Machine-learning estimates, not calculations

Crystal  Method  Remark  Result
cubic ZrB12(111)/cubic ZnTe(111)A junction  ML-predicted r²SCAN+rVV10  this method failed a lab check: work of separation  work of interfacial separation 1.15 J m⁻²
I4/mmm TiGa3(001) on Pm-3m YZn(100)  ML-predicted r²SCAN+rVV10  -  work of interfacial separation 2.75 J m⁻²
hexagonal Ti5Si3(0001)/rhombohedral Bi2Se3(0001) junction  ML-predicted r²SCAN+rVV10  this method failed a lab check: work of separation  work of interfacial separation 2.55 J m⁻²
cubic Au(100)/cubic RuAl(111) junction  ML-predicted r²SCAN+rVV10  -  work of interfacial separation 3.34 J m⁻²
orthorhombic VB(001)/tetragonal Bi2O2Se(101) junction  ML-predicted r²SCAN+rVV10  this method failed a lab check: work of separation  work of interfacial separation 1.68 J m⁻²
hexagonal TaB2(10-11)/hexagonal Ti3Al(20-21) junction  ML-predicted r²SCAN+rVV10  -  work of interfacial separation 3.88 J m⁻²
cubic LaTe(100)/orthorhombic Mg2PN3(100) junction  ML-predicted r²SCAN+rVV10  this method failed a lab check: work of separation  work of interfacial separation 0.51 J m⁻²
Pm-3m TaIr3(100) on R-3m MoB2(10-14)  ML-predicted r²SCAN+rVV10  -  work of interfacial separation 4.68 J m⁻²
tetragonal TiAl3(001)/cubic ZnGa2O4(100) junction  ML-predicted r²SCAN+rVV10  this method failed a lab check: work of separation  work of interfacial separation 2.95 J m⁻²
Pm-3m MgAg(111) on Pm-3m HfIr3(100)  ML-predicted r²SCAN+rVV10  -  work of interfacial separation 3.71 J m⁻²
hexagonal PdTe(0001)/monoclinic TaTe2(20-1) junction  ML-predicted r²SCAN+rVV10  -  work of interfacial separation 0.97 J m⁻²
hexagonal ZrB2(10-11)/cubic VIr3(111) junction  ML-predicted r²SCAN+rVV10  -  work of interfacial separation 4.79 J m⁻²
Cmcm Nb2B3(010) on Ibam Ba2ZnSb2(010)  ML-predicted r²SCAN+rVV10  this method failed a lab check: work of separation  work of interfacial separation 1.42 J m⁻²
La(001) on LaScO3(001) (orthorhombic perovskite structure)  ML-predicted r²SCAN+rVV10  this method failed a lab check: a work of adhesion's change between two substrates  work of separation (WoS) 1.4 J m⁻²
tetragonal HfO2(001)/tetragonal XeF2(101) junction  ML-predicted r²SCAN+rVV10  -  work of interfacial separation 0.52 J m⁻²
C-ended Ti3AlC(001)/V(110) interface  ML-predicted r²SCAN+rVV10  this method has passed no lab check, and failed one on pairs that react  work of separation (WoS) 4.32 J m⁻²
tetragonal Cu2ZnSnS4(001)/orthorhombic NaMgF3(101) junction  ML-predicted r²SCAN+rVV10  -  work of interfacial separation 0.76 J m⁻²
cubic Al(111)/cubic PrHg(111) junction  ML-predicted r²SCAN+rVV10  -  work of interfacial separation 1.91 J m⁻²
hexagonal NbGe2(10-10)/cubic Cu(110) junction  ML-predicted r²SCAN+rVV10  -  work of interfacial separation 2.85 J m⁻²
C2/m CoGe(100) on Pnna SnWO4(010)  ML-predicted r²SCAN+rVV10  this method failed a lab check: work of separation  work of interfacial separation 1.08 J m⁻²
rhombohedral MnTiO3(0001)/orthorhombic SrCaGe(100) junction  ML-predicted r²SCAN+rVV10  -  work of interfacial separation 1.84 J m⁻²
F-43m InSb(110) on Cmcm BaZnOS(110)  ML-predicted r²SCAN+rVV10  -  work of interfacial separation 0.9 J m⁻²
Bi(0001) on NbN(110) (rock salt structure)  ML-predicted r²SCAN+rVV10  this method has passed no lab check, and failed one on pairs that react  work of separation (WoS) 1.3 J m⁻²
Fm-3m Na2Se(111) on Pnna BiTaO4(010)  ML-predicted r²SCAN+rVV10  -  work of interfacial separation 0.88 J m⁻²